Au2Cd3 in P-3m1, #164
functional: ML-DFT-r2SCAN
predicted band gap: 0.00 eV

O8PbRb2Ti3 in R3m, #160
functional: ML-DFT-r2SCAN
predicted band gap: 2.97 eV

O6OsRuSr in P312, #149
functional: ML-DFT-r2SCAN
predicted band gap: 0.10 eV

LaMgSbTe4 in R3m
functional: ML-r²SCAN+rVV10
predicted band gap: 1.03 eV

Er2Sc2Se5Zr in C2/m, #12
functional: ML-DFT-r2SCAN
remark: 4f levels left out
predicted band gap: 0.00 eV

MnMoO4 in Pnma, #62
functional: ML-r²SCAN+U
predicted band gap: 2.74 eV

Na2Mn2Sn12O12·2H2O in P21/c
functional: ML-DFT-r2SCAN
predicted band gap: 1.03 eV

Ir2Sc5Sn4 in Pbam, #55
functional: ML-DFT-r2SCAN
predicted band gap: 0.00 eV